Machine-learning estimates, not calculations

| Crystal | Functional | Remark | Result |
|---|---|---|---|
| film of Mo2GaC(0001) on CuAlS2(101) | estimated r²SCAN+rVV10 | this method failed a lab check: work of separation | work per unit area to separate the interface into two free surfaces 2.45 J/m^2 |
| film of Tc(10-10) on Nb2Se3(10-1) | estimated r²SCAN+rVV10 | - | work per unit area to separate the interface into two free surfaces 1.92 J/m^2 |
| film of ZrRu(100) on RbAlF4(111) | estimated r²SCAN+rVV10 | this method failed a lab check: work of separation | work per unit area to separate the interface into two free surfaces 1.11 J/m^2 |
| film of CuAu(110) on Ti(10-11) | estimated r²SCAN+rVV10 | - | work per unit area to separate the interface into two free surfaces 4.02 J/m^2 |
| film of SrSn2As2(0001) on CaTiSiO5(100) | estimated r²SCAN+rVV10 | this method failed a lab check: work of separation | work per unit area to separate the interface into two free surfaces 0.39 J/m^2 |
| film of SrTiO3(100) on NaYS2(10-14) | estimated r²SCAN+rVV10 | - | work per unit area to separate the interface into two free surfaces 1.77 J/m^2 |
| film of HfSi2(010) on SrWO4(112) | estimated r²SCAN+rVV10 | this method failed a lab check: work of separation | work per unit area to separate the interface into two free surfaces 1.58 J/m^2 |
| Sb(0001)/BaF2(110) (fluorite structure) | estimated r²SCAN+rVV10 | this method failed a lab check: a work of adhesion's change between two substrates | reversible work per unit area to separate the interface into two free surfaces 0.2 J/m^2 |
| film of RuAl(110) on VFeSb(110) | estimated r²SCAN+rVV10 | this method failed a lab check: work of separation | work per unit area to separate the interface into two free surfaces 4.46 J/m^2 |
| P42/mnm RuO2(110) on Cmmm Nb5B6(010) | estimated r²SCAN+rVV10 | - | work per unit area to separate the interface into two free surfaces 5.34 J/m^2 |
| film of MoSi2(101) on YRh2(110) | estimated r²SCAN+rVV10 | - | work per unit area to separate the interface into two free surfaces 4.17 J/m^2 |
| film of Zr2InN(10-10) on TiO2(110) [P4_2/mnm] | estimated r²SCAN+rVV10 | this method failed a lab check: work of separation | work per unit area to separate the interface into two free surfaces 1.69 J/m^2 |
| Mo(110)/OsO2(110) (rutile structure) | estimated r²SCAN+rVV10 | this method has passed no lab check, and failed one on pairs that react | reversible work per unit area to separate the interface into two free surfaces 3.95 J/m^2 |
| film of YPt3(111) on CaGa4O7(110) | estimated r²SCAN+rVV10 | this method failed a lab check: work of separation | work per unit area to separate the interface into two free surfaces 2.03 J/m^2 |
| film of PtSn(10-10) on Ir2Si(001) | estimated r²SCAN+rVV10 | - | work per unit area to separate the interface into two free surfaces 2.86 J/m^2 |
| Ag(001)/TiSi-terminated Ti5Si3(0001) (Mn5Si3 structure) | estimated r²SCAN+rVV10 | this method has passed no lab check, and failed one on pairs that react | reversible work per unit area to separate the interface into two free surfaces 2.23 J/m^2 |
| film of SrMg2N2(0001) on Cu2CdGeTe4(001) | estimated r²SCAN+rVV10 | - | work per unit area to separate the interface into two free surfaces 0.87 J/m^2 |
| film of LaMg2(111) on GaS(0001) | estimated r²SCAN+rVV10 | this method failed a lab check: work of separation | work per unit area to separate the interface into two free surfaces 0.75 J/m^2 |
| film of La2O2S(0001) on WSe2(0001) | estimated r²SCAN+rVV10 | - | work per unit area to separate the interface into two free surfaces 0.33 J/m^2 |
| film of ScAl3(110) on hexagonal CdS(10-10) | estimated r²SCAN+rVV10 | this method failed a lab check: work of separation | work per unit area to separate the interface into two free surfaces 1.26 J/m^2 |
| Pm-3m Cu3Au(110) on I-42d CaGeN2(001) | estimated r²SCAN+rVV10 | this method failed a lab check: work of separation | work per unit area to separate the interface into two free surfaces 1.98 J/m^2 |
| Cmcm CaAg(010) on C2/m CuAl(001) | estimated r²SCAN+rVV10 | - | work per unit area to separate the interface into two free surfaces 2.05 J/m^2 |
| Im-3m V(110) on I-43m Li3NbO4(110) | estimated r²SCAN+rVV10 | this method failed a lab check: work of separation | work per unit area to separate the interface into two free surfaces 1.72 J/m^2 |
| film of Ti3InN(111) on LaYO3(110) | estimated r²SCAN+rVV10 | this method failed a lab check: work of separation | work per unit area to separate the interface into two free surfaces 2.05 J/m^2 |
| film of Ca(100) on PaIr3(110) | estimated r²SCAN+rVV10 | - | work per unit area to separate the interface into two free surfaces 3.5 J/m^2 |
| film of PbSe(111) on Ca2AsI(0001) | estimated r²SCAN+rVV10 | - | work per unit area to separate the interface into two free surfaces 0.34 J/m^2 |
| I4/mmm NbGa3(101) on P2/c ZnWO4(111) | estimated r²SCAN+rVV10 | this method failed a lab check: work of separation | work per unit area to separate the interface into two free surfaces 1.09 J/m^2 |
| Pm-3m HoRh(100) on Pm-3n Nb3Te(110) | estimated r²SCAN+rVV10 | - | work per unit area to separate the interface into two free surfaces 4.54 J/m^2 |
| Pm-3m TbMg(111) on P-6m2 InSe(0001) | estimated r²SCAN+rVV10 | this method failed a lab check: work of separation | work per unit area to separate the interface into two free surfaces 2.05 J/m^2 |
| film of ThRh3(110) on Hf3Al3C5(0001) | estimated r²SCAN+rVV10 | - | work per unit area to separate the interface into two free surfaces 4.49 J/m^2 |
| Zr(0001)/SnO2(101) (rutile structure) | estimated r²SCAN+rVV10 | this method failed a lab check: a work of adhesion's change between two substrates | reversible work per unit area to separate the interface into two free surfaces 6.05 J/m^2 |
| film of Ta(100) on Sr2Ge(010) | estimated r²SCAN+rVV10 | this method failed a lab check: work of separation | work per unit area to separate the interface into two free surfaces 2.01 J/m^2 |